Ir3Mg electrode on amorphous ZrO2, with 2 interfacial O atoms per nm² by ML-r²SCAN (remark: a learned potential made the glass; this method failed a lab check) => eWF 4.42 eV
OsSi electrode on amorphous ZrO2 by ML-r²SCAN (remark: a learned potential made the glass; this method failed a lab check) => eWF 4.07 eV
fcc Pt(100)/monoclinic Ba2Bi2O5(100) interface by ML-r2SCAN+rVV10 with HSE06 band edges (remark: this method failed a lab check) => Schottky barrier Φn 1.26 eV
amorphous Al37Si35La28 oxide by ML-HSE06 (remark: a learned potential made the glass) => predicted band gap (tail states included) 5.60 eV
NbInSi in P-62m by ML-r²SCAN => predicted E_gap 0.00 eV
Al0.8125In0.1875As/CdTe0.0625S0.9375 heterojunction on GaAs(001) by ML-HSE06 + SOC (remark: this method failed a lab check) => band offset CBM(CdS0.9375Te0.0625) − CBM(In0.1875Al0.8125As) -0.90 eV
MnV2O6·4H2O in No. 15 by ML-r2SCAN+U and HSE06 => static εr 7.1
Cu, dilute-limit Sc incorporation by ML-r²SCAN => solution energy referenced to the solute's elemental chemical potential 0.03 eV
MnNi7P8 in Cmc21 by ML-r²SCAN => orientation-averaged linear expansion coefficient α(300 K) 10.2 ppm/°C
amorphous 90.1SnO2·9.9In2O3 by ML-r2SCAN+rVV10 (remark: a learned potential made the glass) => Young's modulus E 126 GPa
C10H11ClO2 in P-1 by ML-DD-r2SCANH with spin-orbit coupling => predicted E_gap 6.03 eV
Sr2Sn4O9Cl2 in C2/m, V on Sn's site by ML-HSE06 (remark: further charges may be stable) => transition level ε(0/−) measured from the VBM 3.33 eV